# Surrogate-model predictions for known or invented materials (not calculations)

1. P6₃/mmc Ti(0001) deposited on P4̄m2 Ga₂AsP(001) [zincblende (100)], coincidence cell 4: ML-r2SCAN+rVV10 with HSE06 band edges (remark: this method failed a lab check) electron barrier 1.07 eV
2. I4/mcm CuAl₂(211) deposited on P6₃mc BeO(101̄0): ML-r2SCAN+rVV10 with HSE06 band edges (remark: this method failed a lab check) electron barrier 4.64 eV
3. P6₃/mmc Zr₂InN(101̄0) deposited on F4̄3m GaSb(100): ML-r2SCAN+rVV10 with HSE06 band edges (remark: this method failed a lab check) electron barrier 0.58 eV
4. P4₁2₁2 Ti₅Si₄(001) deposited on Pna2₁ ZnGeN₂(100): ML-r2SCAN+rVV10 with HSE06 band edges (remark: this method failed a lab check) electron barrier 1.06 eV
5. Fd3̄m YPt₂(110) deposited on R3̄m Th₃N₄(0001): ML-r2SCAN+rVV10 with HSE06 band edges (remark: this method failed a lab check) electron barrier 0.98 eV
6. P6₃/mmc Zr₂InN(0001) deposited on I4̄2d ZnSnAs₂(110): ML-r2SCAN+rVV10 with HSE06 band edges (remark: this method failed a lab check) electron barrier 0.00 eV
7. Ibam Ti₆Ge₅(010) deposited on I4/mmm Ba₂ZnN₂(110), coincidence cell 4: ML-r2SCAN+rVV10 with HSE06 band edges (remark: this method failed a lab check) electron barrier -0.08 eV
8. I4/m Zr5Te4(110) on Immm LiC(101): ML-r2SCAN+rVV10 with HSE06 band edges (remark: this method failed a lab check) electron barrier 0.85 eV
9. Pnnm Pd₂B(010) deposited on P6₃/mmc LaSeF(101̄0): ML-r2SCAN+rVV10 with HSE06 band edges (remark: this method failed a lab check) electron barrier 0.86 eV
10. P63/mmc Ti2GaN(0001) on R-3 BaSnF6(11-20): ML-r2SCAN+rVV10 with HSE06 band edges (remark: this method failed a lab check) electron barrier 0.64 eV
11. P42/mnm TaO2(100) on F-43m CdSe(111)A, fit 3: ML-r2SCAN+rVV10 with HSE06 band edges (remark: this method failed a lab check) electron barrier -0.25 eV
12. Fm3̄m Rh(100) deposited on P4/nmm BaZrN₂(001): ML-r2SCAN+rVV10 with HSE06 band edges (remark: this method failed a lab check) electron barrier 0.63 eV